Estimated by a model fitted to DFT

With ML-estimated HSE06, we obtain for Na on Ga's site next to Zn on Ga's site in CuAu-I ordered InGaAs2 in P-4m2 (an ordered alloy) (remark: shallow levels aren't counted) a transition level ε(0/-) measured from the VBM of 0.12 eV. Calculations on the In-Na pair ($\mathrm{In_{Al}}$–$\mathrm{Na_{Al}}$) in 2H-AlN with ML-predicted HSE06 (remark: shallow levels aren't counted) yield a transition level ε(+/0) measured from the VBM of 0.43 eV.